Machine-learning estimates, not calculations

Crystal	Method	Work of separation [J/m²]
MnIr(101) (P4/mmm)/LaZn(100) (Pm-3m) interface	ML-r²SCAN+rVV10	3.1